Properties predicted by machine learning for possibly hypothetical materials:

- Pnma NiGe(001) on R-3m RbLuSe2(10-11): ML-r2SCAN+rVV10 with HSE06 band edges (remark: this method failed a lab check) n-type Schottky barrier 0.9 eV
- Sr2Nb5O9 (001) on a ZrN (100) substrate: ML-r2SCAN+rVV10 (remark: this method failed a lab check) work of interfacial separation 1.8 J m-2
- Nb (110) on a WO3 (001) substrate: ML-r2SCAN+rVV10 with HSE06 band edges (remark: this method failed a lab check) n-type Schottky barrier -1.0 eV
- CsGaSeCl2 (Pnma, orthorhombic), (001) slab: ML-r2SCAN ionization potential 6.0 eV